Estimated by a model fitted to DFT

m-HfO2, N_i-Cu_i complex by ML-estimated HSE06 hybrid DFT (remark: shallow levels aren't counted) -> double donor level (2+/+) below Ec 3.52 eV